Estimated by a model fitted to DFT

At the ML-HSE06 level, W on Zn's site next to interstitial Zn in ZnTe in F-43m shows a binding energy (positive if they attract) (between neutral defects) of 0.74 eV.

At the estimated HSE06 level, the N–Sc complex (N_C–Sc_C) in 3C-carborundum shows a binding energy (positive if they attract) (N_C(+1) + Sc_C(0) → N_C–Sc_C(+1)) of 0.56 eV.